Estimated by a model fitted to DFT

{"formula": "LaGa₂(101̄1) (P6/mmm) deposited on MnSb(101̄0) (P6₃/mmc)", "xc": "ML-estimated r2SCAN+rVV10", "work of separation [J/m²]": 1.56}
{"formula": "TiAl(101)/GaN(112̄0) (wurtzite type)", "xc": "ML-estimated r2SCAN+rVV10", "remark": "this method failed its lab check", "work of separation [J/m²]": 2.69}
{"formula": "YAg(100) (Pm3̄m) deposited on Pt(111) (Fm3̄m)", "xc": "ML-estimated r2SCAN+rVV10", "work of separation [J/m²]": 5.08}
{"formula": "Pd₂Si(0001) (P6̄2m) deposited on SrN₂O₆(111) (Pa3̄)", "xc": "ML-estimated r2SCAN+rVV10", "remark": "this method failed a lab check: work of separation", "work of separation [J/m²]": 0.53}